Neither calculated nor measured, every value below is a machine-learned model's estimate of what the named method would find. Some random noise has been added.

The ML-predicted r²SCAN+rVV10 functional places the relaxed work of separation for Co(0001) deposited over C at 0.56 monolayer coverage on Y₂SiO₅(1̄11) (remark: this method failed a lab check: a work of adhesion's change between two substrates) at about 0.97 J m-2.
Estimated incremental binding energy (separate cluster and interstitial minus the combined complex, all neutral) for interstitial F added to the vacancy-centred MgV cluster in α-Ge (ML-predicted hybrid DFT (HSE06)): 2.43 eV.
Modelling Cu(111) on VB(101) with 1.3e15 atoms/cm² of Cl between them (remark: not checked against measurements) with ML-predicted DFT (r2SCAN), one finds that the interfacial work of separation (both surfaces relaxed, impurity retained by the one that binds it more strongly) is 1.4 J m-2.
The ML-predicted hybrid DFT (HSE06) data give the binding energy (positive if they attract) (between neutral defects) for the Mo–Mo complex (Mo<sub>i</sub>–Mo<sub>Ge</sub>) in Ge as about 2.39 eV.
